Estimates, from a fitted model

Columns: ML-estimated band gap energy [eV]; ML-estimated highest phonon frequency [cm⁻¹]; ML-estimated elastic modulus [GPa]
Bi0.94Dy0.06VO4 is 2.6 916 91
Cs8RbScW3I24 is 1.0 207 14.4
Ga0.8In0.2As0.134Sb0.866 is 0.55 243 76
Cu2.09Zn1.06Ge0.893Si0.057Se4 is 1.4 326 75
aluminum gallium arsenide (Al0.69Ga0.31As) is 2.2 374 107
sodium lithium chromium oxide (Na0.5Li1.5Cr2O7) is 2.3 1006 46.0
zinc mercury telluride (Zn0.63Hg0.37Te) is 0.9 190 52
SrGaSn0.75Si0.25H is 0.58 1068 80
Ca3Y6AgBiS14 is 2.1 363 84
AsN (arsenic nitride) is 2.1 721 107
BaPd(BrO3)4 is 2.3 878 29.6
TaN0.96Cl0.04O is 2.4 868 291
Ca16InPPd3O26 is 2.6 749 132
BaLaS2Br is 3.2 289 56
lanthanum erbium nickel oxide (La2ErNiO6) is 1.1 631 156
indium gallium nitride (In0.06Ga0.94N) (space group F-43m, cubic) is 3.0 683 266
Na2Cd3(SiS4)2 is 3.2 546 41.4
Cs2Te0.4Ge0.6Cl6 is 3.0 342 16.0
NiW0.85Cr0.15O4 is 2.5 927 180
tantalum zinc sulfide (Ta2ZnS6) (space group P42/mnm, tetragonal) is 1.1 430 65
Te0.7S0.3 is 1.0 267 36.2
ytterbium manganese sulfide (Yb2MnS4) is 2.2 327 67
PbSe3Sn is 0.66 202 44.6
calcium copper hafnium sulfide (Ca2Cu2HfS5) is 1.7 350 82
Ni0.97Sc0.03SO4 is 4.4 1258 129
Pd(ClO3)2 is 2.4 1153 22.9
InAs0.06P0.94 is 1.3 325 84
Cu2CdSiTe4 is 1.4 355 56
cesium samarium selenide (CsSmSe2) is 2.9 171 54
SrYb2(As2O7)2 is 3.7 950 118
barium calcium manganese phosphide (Ba0.9Ca0.1Mn2P2) is 0.80 317 87
Ga0.98Si0.02Se is 2.1 341 47.7